ML-r2SCAN with hybrid band edges predicts that an YO0.91N0.39/Ga2AsP stack (remark: a learned potential made the glass; this method failed a lab check) has an electron tunneling barrier of 0.7 eV.
ML-r2SCAN+rVV10 predicts that glassy Hf-K-O (cation ratio Hf:K = 85:15) (remark: a learned potential made the glass) has a dens. of 8.6 g/cm^3.
ML-r2SCAN gives Cu5Fe3In2O10 (C2221) a predicted band gap of 0.8 eV.
ML-r2SCAN+rVV10 gives amorphous C48H34Si18 at 2.037 g/cm³ (remark: a learned potential made the glass) a modulus of elasticity in tension of 124 GPa.
an ML model of a dielectric-dependent hybrid + SOC gives the LaAlxSc1−xO3 (x = 0.75)–PbTixGe1−xO3 (x = 0.25) heterointerface, coherently strained to (001)-oriented BiInO3 (remark: this method failed a lab check) an electron barrier from LaAl0.75Sc0.25O3 into PbTi0.25Ge0.75O3 of -2.5 eV.
ML-r2SCAN+rVV10 predicts that glassy Se-Ag-Ga-Si (34 at.% Ag, 16 at.% Ga and 11 at.% Si, balance Se) (remark: a learned potential made the glass) has an energy of formation from the elements of -0.2 eV per atom.
ML-r2SCAN+rVV10 gives a stack of two CsCd5Cl11 monolayers (remark: this method failed a lab check) a separation energy per unit area of 0.26 J m-2.
ML-r2SCAN+rVV10 with HSE06 band edges predicts that Fm-3m Pd(110) on Fdd2 Au2O3(110) (remark: this method failed a lab check) has a Schottky barrier height for electrons of 1.3 eV.